Estimates for ideal, clean interfaces

Compound, Method, Remark, Result
Ru-ended RuSi (111) covered by Sr (111), ML-predicted r2SCAN+rVV10, "this method has passed no lab check, and failed one on pairs that react", work of interfacial separation per unit area 2.5 J m-2
I-42m NiSi3P4(102) on Pca21 HfO2(100), ML-predicted r2SCAN+rVV10, -, interface separation energy 0.7 J m-2
LiTaO3 (11−20) covered by CoAl (110), ML-predicted r2SCAN+rVV10, this method failed a lab check: a work of adhesion's change between two substrates, work of interfacial separation per unit area 1.4 J m-2
RuAl (110) [Pm-3m]/As2Se3 (010) [P21/c], ML-predicted r2SCAN+rVV10, this method failed a lab check: work of separation, interface separation energy 1.6 J m-2
Fm-3m Ni(110) on Fm-3m Cu(111), ML-predicted r2SCAN+rVV10, -, interface separation energy 3.5 J m-2
ZrCoBi (110) [F-43m]/LaLuO3 (001) [Pnma], ML-predicted r2SCAN+rVV10, -, interface separation energy 2.1 J m-2
Hf (10-10) [P63/mmc]/V3Sb (100) [Pm-3n], ML-predicted r2SCAN+rVV10, -, interface separation energy 4.2 J m-2
YCu5 (0001) [P6/mmm]/Ni3Ge (111) [Pm-3m], ML-predicted r2SCAN+rVV10, -, interface separation energy 3.7 J m-2
MnPt (101) [P4/mmm]/MgTi2O5 (110) [Cmcm], ML-predicted r2SCAN+rVV10, this method failed a lab check: work of separation, interface separation energy 1.4 J m-2
RbAu (110) [Pm-3m]/Sr2NBr (10-14) [R-3m], ML-predicted r2SCAN+rVV10, -, interface separation energy 0.5 J m-2
P63/m Nb3Se4(10-10) on Fm-3m Cu(100), ML-predicted r2SCAN+rVV10, -, interface separation energy 1.6 J m-2
Cr5B3 (001) [I4/mcm]/NaInS2 (10-14) [R-3m], ML-predicted r2SCAN+rVV10, this method failed a lab check: work of separation, interface separation energy 2.9 J m-2